Estimates, from a fitted model

For each compound: ML-estimated lattice thermal conductivity [W m⁻¹ K⁻¹]; ML-estimated Debye characteristic temperature [K]; ML-estimated incompressibility [GPa]
AgCeCuSb3Sr: 1.21, 212, 55
As2Ba2Ca: 1.06, 197, 32.8
Cr0.4Sb0.6GeTe3: 0.74, 182, 37.0
BaP3Pt5: 2.53, 227, 140
Ta0.81CoO0.96Nb0.04: 7.8, 396, 242
AgV5S8: 3.71, 328, 94
Ce0.91Fe4Sb10.773Bi1.197: 1.32, 280, 88
Ag2Bi2Rh3: 1.78, 204, 125
Bi2CaZn2: 1.91, 186, 47.2
S0.15Se0.85: 1.49, 152, 14.1
MnPdPt2: 4.75, 282, 205
As11CdIn12Sb3Si: 3.78, 226, 59
GeRe2S5: 6.2, 237, 39.9
La0.7565Yb0.1335Fe4Sb12.02: 1.34, 305, 90
P42/nmc Zn1.83Cd1.17P2: 1.63, 276, 69
Cd2Se4Sn: 1.92, 175, 30.4
Sn2Pd3Se2: 1.04, 199, 77
Ca0.931Sr0.049Fe4Sb12.08: 1.61, 293, 89
Eu5Sb6Te2: 1.02, 179, 38.2
Bi2FeTe: 1.33, 132, 38.7
Bi4KPrTe8: 0.65, 156, 32.6
Ag9Se5Tl: 0.191, 145, 54
Ba0.92Fe4Sb11.3176Bi0.7224: 1.60, 281, 89
Al2GeP2: 27.5, 466, 82